Ba₂SiO₃(O₂) [P2₁2₁2₁], (001) slab by ML-DFT-r2SCAN → ionisation energy 4.1 eV
LaRhBr₆ [P4₁22], (001) slab by ML-DFT-r2SCAN → ionisation energy 6.9 eV
C26H34O8 [P1], (1-10) surface by ML-r²SCAN+rVV10 → ionisation energy 5.3 eV
RbY(NH₂)₄ [C2/c], (010) slab by ML-DFT-r2SCAN → ionisation energy 4.0 eV
KSm₂InTe₅ [I4/mcm], (102) slab by ML-DFT-r2SCAN (remark: 4f levels left out) → ionisation energy 4.8 eV
SrMg(SO3)2 [P21/c], (001) surface by ML-r²SCAN+rVV10 → ionisation energy 6.4 eV
Li₂CeSe₃ [C2/m], (10-1) slab by ML-DFT-r2SCAN → ionisation energy 5.7 eV
cubic double perovskite Ba₂ZnWO₆, (111) slab by ML-r²SCAN+rVV10 → ionisation energy 4.7 eV
NaTaN2 [R-3m], (01-18) surface by ML-r²SCAN+rVV10 → ionisation energy 4.2 eV
ZnTeO4 [Pnc2], (210) surface by ML-DFT-r2SCAN → ionisation energy 7.5 eV
TiZr₃O₈ [Pbcn], (310) slab by ML-DFT-r2SCAN → ionisation energy 7.1 eV
ZnO [P6₃mc], (11-20) slab by ML-DFT-r2SCAN → ionisation energy 6.1 eV
PbCd₂S₃ [Pmn2₁], (010) slab by ML-r²SCAN+rVV10 → ionisation energy 5.7 eV
Cu₂Ti₃O₇ [P-1], (100) slab by ML-r²SCAN+U → ionisation energy 5.7 eV
Rb₂PaTaO₆ [Fm-3m], (110) slab by ML-DFT-r2SCAN → ionisation energy 5.9 eV
Ca₂ZnO₃ [P-3m1], (01-13) slab by ML-DFT-r2SCAN → ionisation energy 4.4 eV
S₆Sb₄ [P2₁/c], (10-2) slab by ML-r²SCAN+rVV10 → ionisation energy 5.7 eV
Sr₅Ti₂Tc₂O₁₃ [Cmcm], (010) slab by ML-DFT-r2SCAN → ionisation energy 2.6 eV
In₂Ge₂O₇ [P2₁/c], (10-1) slab by ML-DFT-r2SCAN → ionisation energy 7.8 eV
Fe₂GeS₅ [P4₂/mbc], (112) slab by ML-DFT-r2SCAN → ionisation energy 5.9 eV
Ag₂CdGeS₄ [Pmn2₁], (010) slab by ML-r²SCAN+rVV10 → ionisation energy 5.7 eV
TlCu₂NbSe₄ [P-42m], (101) slab by ML-DFT-r2SCAN → ionisation energy 5.0 eV
ThZr2N4 [Cmcm], (130) surface by ML-DFT-r2SCAN → ionisation energy 3.4 eV
Tl2Mg4Cd2Te7 [I-4m2], (001) surface by ML-r²SCAN+rVV10 → ionisation energy 4.7 eV